None of the values below was calculated or measured; each is a machine-learned estimate of what the named method would yield. Some random noise has been added.

Result for the W_i defect trapped by a complex of one vacancy and one Si on adjoining lattice sites in Ge, ML-predicted HSE06 level, neutral-interstitial binding energy: about 3.9 eV.
Method: ML-predicted r²SCAN; property: segregation energy per atom (most stable interface position minus a position inside the semiconductor); structure: an extra F atom between lattice sites located at the Si(001)/a-Ta<sub>0.6</sub>Si<sub>0.4</sub>O<sub>2.3</sub> boundary (remark: an idealized interface; a learned potential made the glass); value: about -1.34 eV.
With exchange and correlation described by ML-predicted HSE06, the E_bind (neutral pair from neutral constituents, positive if bound) for a pair made of a substitutional Sb dopant and a substitutional Cu dopant in silicon-I is about 1.8 eV.
Checked the ML-predicted HSE06 association energy for neutral pair from neutral constituents (energy released on pairing) for an Ag_i-Mn_Si pair in Si-I and got 2.0 eV.
For the total vacancy-dopant binding energy of a vacancy with one Sn and two Be on neighbouring lattice sites in diamond cubic Si (remark: all defects neutral), ML-predicted HSE06 yields 4.2 eV.
For the Pt(001)/Si<sub>3</sub>N<sub>4</sub>(0001) (β-silicon nitride type) interface with F at 1/4 monolayer coverage (remark: not checked against measurements), ML-predicted r²SCAN gives the work of separation (relaxed, with the impurity staying on whichever surface gives the lower energy) as about 0.87 J/m².
